Machine-learning estimates, not calculations

{"compound": "tungstenite (WS2)", "space_group": "P63/mmc", "system": "N substituting for S beside Ag on the W site", "method": "estimated HSE06", "binding energy of the complex formed via Ag_W(-2) + N_S(-1) → Ag_W–N_S(-3) [eV]": -0.72}
{"compound": "monoclinic HfO2", "system": "Te on the O site beside In substituting for Hf", "method": "ML-predicted HSE06", "energy lowering upon pairing, In_Hf(+1) + Te_O(+6) → In_Hf–Te_O(+7) [eV]": 2.04}
{"compound": "A-type La2O3", "system": "first-neighbour pair formed by one Br atom in place of a host O atom and the Ge_La substitutional defect", "method": "estimated HSE06", "binding energy (attraction positive) for Br_O(+1) + Ge_La(-1) → Br_O–Ge_La(0) [eV]": 1.03}
{"compound": "wurtzite GaN", "space_group": "P63mc", "system": "Ge atom occupying a Ga site paired with Y substituting for Ga", "method": "surrogate HSE06", "pair binding energy (Ge_Ga(+1) + Y_Ga(0) → Ge_Ga–Y_Ga(+1)) [eV]": 0.06}